Machine-learning estimates, not calculations

{"formula": "zinc-blende CdTe", "sg": "F-43m", "case": "single Ag atom replacing Cd and a single N atom replacing Te side by side", "xc": "ML-HSE06", "remark": "shallow levels aren't counted", "ε(-1/-2) measured down from the conduction band edge [eV]": 1}